All values below are estimates from a machine-learned model of what the named method would give, not calculations or measurements. Some random noise has been added.

The surrogate HSE06 neutral-interstitial binding energy for the Na_i defect bound to a vacancy with two Al on neighbouring lattice sites in silicon is 1.67 eV.
The value we adopt for the surrogate r2SCAN segregation energy per dopant atom of the CaSi/Ge(110) interface with the Mo_i defect (remark: an idealized interface) is -1.2 eV.
The predicted best-site segregation energy (interface minus semiconductor interior) for the Hf interstitial at the interface between Ni3Ge and Si(001) (remark: an idealized interface), using surrogate r2SCAN, is -2.8 eV.
The surrogate HSE06 value of the binding energy (energy released when two neutral defects form a neutral pair) for Ca substituting for Si as a nearest neighbour of Ta on the Si sublattice in SiGe (F-43m) is about 1.74 eV.
Surrogate r2SCAN+rVV10 predicts the interfacial work of separation (both surfaces relaxed, impurity retained by the one that binds it more strongly) for Pt(001) in contact with LiCl(001) (rock salt structure) across an interface containing 1.08 ML of Cl (remark: this method failed a lab check: a work of adhesion's change between two substrates) to be about 0.4 J/m².
Method: surrogate r2SCAN; property: interface segregation energy (lowest-energy interface site minus semiconductor bulk site); structure: Pt at an interstitial site at the plane of contact between Pd2Ge and Ge(111) (remark: an idealized interface); value: about -1.5 eV.
For a system consisting of the Te-on-Si substitution at an interface site in the K/Si(111) stack (remark: an idealized interface), the surrogate r2SCAN segregation energy (dopant energy at the best interface site minus that inside the semiconductor) is -2.8 eV.
Modelling Al(001) on rock salt-type VN(001) with a sheet density of 1.2e15 N atoms per cm² trapped beneath the film (remark: not checked against measurements) with surrogate r2SCAN, one finds that the work of separation is 0.0 J/m².
Surrogate r2SCAN | Ga substituting for Si at an interface site in the alpha-FeSi2 (tetragonal)/SiGe(001) stack (remark: an idealized interface) | segregation energy (dopant energy at the best interface site minus that inside the semiconductor) | -0.25 eV
In the case of the Ta_i defect at the interface of Ge(110) with an overlayer of Sr5Ge3 (relaxed from COD 8101451) (remark: an idealized interface), the energy of segregation (dopant at the optimal interface site minus dopant in the semiconductor) from surrogate r2SCAN is -2.36 eV.
System: Pb(001) on B-ended NbB2(0001) (aluminium diboride structure) with Mg at an areal density of 6.0 nm^-2 between them (remark: not checked against measurements); functional: surrogate r2SCAN; interfacial work of separation: 0.9 J/m2.
In the surrogate HSE06 description of the N_O substitutional defect paired with one Zn atom in an interstitial position at nearest-neighbour distance in SiO2 (P3221), the pairing energy (isolated neutral defects minus neutral pair, positive if bound) is 5.81 eV.
The surrogate HSE06 value of the attachment energy (one extra neutral interstitial joining a neutral cluster, positive if bound) for a vacant site bordered by two Zn in substitutional positions in silicon after capturing the C_i defect is 4.3 eV.
Property: pair binding energy (energy of the isolated neutral defects minus that of the neutral pair); system: bixbyite Y2O3 with an extra Mn atom between lattice sites sitting right next to a single Bi atom replacing O; surrogate HSE06 value: about 2.9 eV.
With exchange and correlation described by surrogate HSE06, the defect-pair binding energy for substitutional Si on the Ge site with S substituting for Ge as its nearest neighbour in germanium (remark: all defects neutral) is 0.3 eV.
Evaluating the bulk-to-interface segregation energy for a single In atom replacing Si at the junction of amorphous Dy0.6Hf0.4O1.7 and SiGe3(001) (remark: an idealized interface; a learned potential made the glass) with surrogate r2SCAN gives about -0.70 eV.
